Estimated by a model fitted to DFT

Compound; Symmetry; Case; Theory; Result
GaN; -; Ge replacing Ga next to antisite N on the Ga sublattice (Ge_Ga–N_Ga); estimated hybrid DFT (HSE06); association energy for Ge_Ga• + N_Ga• → (Ge_Ga-N_Ga)•• (> 0 is attractive) -0.21 eV
zincblende ZnS; -; Ba replacing Zn next to Sb replacing Zn (Ba_Zn–Sb_Zn); ML-estimated hybrid DFT (HSE06); association energy for neutral defects (> 0 is attractive) 0.12 eV
C; Fd-3m; interstitial Cl next to interstitial N; ML-hybrid DFT (HSE06); association energy for neutral defects (> 0 is attractive) 4.12 eV
2H-WSe2; -; As replacing Se next to As replacing Se (As_Se–As_Se); ML-predicted hybrid DFT (HSE06); association energy for neutral defects (> 0 is attractive) 0.49 eV
monoclinic HfO2; P21/c; Se on O's site next to interstitial C; ML-hybrid DFT (HSE06); association energy for Se_O× + C_i× → (Se_O-C_i)× (> 0 is attractive) 0.83 eV
rhombohedral LaAlO3; R-3c; Li on Al's site next to S on O's site; surrogate hybrid DFT (HSE06); association energy for Li_Al× + S_O•••• → (Li_Al-S_O)•••• (> 0 is attractive) 3.96 eV
beta-Si3N4; -; Hf replacing Si next to Sn replacing Si (Hf_Si–Sn_Si); ML-hybrid DFT (HSE06); association energy for Hf_Si× + Sn_Si′′ → (Hf_Si-Sn_Si)′′ (> 0 is attractive) 0.48 eV
HfZrO4; Pc; Fe replacing Hf next to an O self-interstitial (Fe_Hf–O_i), ordered arrangement of the alloy atoms; ML-hybrid DFT (HSE06); association energy for Fe_Hf′ + O_i′′ → (Fe_Hf-O_i)′′′ (> 0 is attractive) 0.05 eV
Si; -; substitutional N next to a Si self-interstitial (N_Si–Si_i); estimated hybrid DFT (HSE06); association energy for N_Si× + Si_i• → (N_Si-Si_i)• (> 0 is attractive) 3.59 eV
zircon-type HfSiO4; -; Fe replacing Hf next to La replacing Hf (Fe_Hf–La_Hf); ML-estimated hybrid DFT (HSE06); association energy for Fe_Hf• + La_Hf′ → (Fe_Hf-La_Hf)× (> 0 is attractive) 0.51 eV
cuprite Cu2O; -; Fe replacing Cu next to the Cu vacancy (Fe_Cu–V_Cu); ML-estimated hybrid DFT (HSE06); association energy for Fe_Cu• + V_Cu′ → (Fe_Cu-V_Cu)× (> 0 is attractive) 0.81 eV
rutile GeO2; -; Zn replacing Ge next to Cl at an interstitial site (Zn_Ge–Cl_i); estimated hybrid DFT (HSE06); association energy for Zn_Ge× + Cl_i• → (Zn_Ge-Cl_i)• (> 0 is attractive) 1.5 eV
4H-SiC; -; As replacing C next to Li at an interstitial site (As_C–Li_i); ML-estimated hybrid DFT (HSE06); association energy for E_F at the CBM (> 0 is attractive) 0.96 eV
bixbyite Y2O3; -; Al replacing Y next to Cu at an interstitial site (Al_Y–Cu_i); surrogate hybrid DFT (HSE06); association energy for E_F at midgap (> 0 is attractive) 0.74 eV
monoclinic ZrO2; P21/c; interstitial Mn next to interstitial O; ML-estimated hybrid DFT (HSE06); association energy for E_F at midgap (> 0 is attractive) 1.38 eV
ceria (CeO2); Fm-3m; As on O's site next to interstitial Be; ML-predicted hybrid DFT (HSE06); association energy for As_O••••• + Be_i•• → (As_O-Be_i)••••••• (> 0 is attractive) -1.06 eV